Estimates, from a fitted model

# ML-estimated longitudinal speed of sound [km/s]; ML-estimated melting point T_m [kelvins]; ML-estimated enthalpy of formation ΔH_f [eV/atom]; ML-estimated thermal conductivity [W/(m K)]
Sc0.98Ni0.02As, 5.8, 2387, -1.45, 13.5
YCu3S4, 4.87, 1222, -0.92, 6.0
Mn3P4H12Li2O16, 5.1, 734, -1.73, 1.29
Tl2S7C8, 2.81, 613, 0.24, 1.77
SnMgSb2, 3.70, 786, -0.21, 4.02
Ca2H2GeO5, 5.6, 1319, -2.37, 4.63
Cu2Ga0.04Ge0.96Se3, 3.61, 982, -0.30, 1.61
Mo5P0.9B2.1, 6.9, 2414, -0.42, 25.2
CuBr1.3I0.7, 2.38, 562, -0.39, 1.10
Cs2Si3S6, 2.96, 915, -1.19, 1.27